Estimated by a model fitted to DFT

| Formula | System | Functional | Result |
|---|---|---|---|
| β-Ga2O3 | one N atom in place of a host O atom and substitutional W on the Ga site side by side | ML-predicted HSE06 | binding energy (positive if they attract) (N_O(0) + W_Ga(+1) → N_O–W_Ga(+1)) 1.28 eV |
| 3C-SiC | nearest-neighbor pair of a phosphorus atom occupying a silicon site and a Cu_Si substitution | ML-estimated HSE06 | binding energy of the pair in charge state -1 1.04 eV |